However they are worded, all statements below give machine-learned estimates of the named method's results, not calculations or measurements. Some random noise has been added.

Evaluating the overall binding energy for a vacancy with one B and two S on neighbouring lattice sites in silicon (remark: all defects neutral) with ML-estimated HSE gives 6.1 eV.
Modelling a Sn_{Si}-Na_{i} pair in zincblende SiGe (F-43m, chemically ordered alloy) with ML-estimated HSE, one finds that the E_bind (energy released on pairing) for neutral defects is about 0.6 eV.
For Ga on a lattice site paired with Ta on a lattice site in α-Ge, the ML-estimated HSE pair binding energy for neutral pair from neutral constituents (positive means attraction) is about 0.3 eV.
The ML-estimated HSE prediction for the binding energy Eb (neutral pair from neutral constituents, positive = bound) of Ca on Ge's site next to Ti on Ge's site in diamond-cubic Ge (Fd-3m) is 2.11 eV.
In the case of P at a substitutional site next to Mo in an interstitial position in Si-I, the pair binding energy (neutral defects, positive = bound) from ML-estimated HSE is 0.64 eV.
Question: For one platinum atom in an interstitial position added to a vacancy with two Al on neighbouring lattice sites in diamond-cubic Ge (Fd-3m), what is the attachment energy (one extra neutral interstitial joining a neutral cluster, positive if bound) in ML-estimated HSE? Answer: 4.30 eV.
With ML-estimated HSE, the binding energy of the complex (neutral defects, positive means attraction) for La on Si's site next to Zr on Si's site in diamond cubic Si (Fd-3m) is 2.90 eV.
